Estimates, from a fitted model

For each compound: ML-estimated direct band gap [eV]; ML-estimated band gap [eV]; ML-estimated volume per atom [Å³]; ML-estimated static dielectric constant
Mo4Bi2O15 (molybdenum bismuth oxide) 3.1, 2.82, 14.04, 21.5
Ta0.4Hf0.5N0.6O1.5 3.0, 2.44, 11.71, 22.8
KScTe2 (potassium scandium telluride) 2.1, 1.67, 32.0, 13.5
PSb 0.9, 0.82, 23.9, 34.1
K3Sb0.8P0.2S4 3.4, 2.88, 28.7, 8.5
Si3NiP3 1.3, 1.14, 16.63, 18.8
Ca3GeTe4 1.6, 1.62, 30.8, 27.4
CaCu3Zr4O12 (calcium copper zirconium oxide) 2.4, 2.10, 11.24, 45.4
CsSrAsS4 [Pnma] 3.0, 2.84, 29.0, 9.6
Ru0.87Zn0.13O2 (ruthenium zinc oxide) 0.42, 0.31, 10.52, 20.6
SrHoAgSe3 (strontium holmium silver selenide) 2.4, 2.17, 25.3, 14.3
K2CuGeS4 2.8, 2.40, 24.8, 8.2
ErScS3 (erbium scandium sulfide) 2.6, 2.15, 21.0, 20.6
PtSe0.98S0.02 1.1, 0.82, 20.4, 15.4
Fe0.9In0.1S1.33 (iron indium sulfide) 0.71, 0.37, 17.31, 18.9
TbPrO3 (terbium praseodymium oxide) 5.7, 4.86, 14.94, 23.6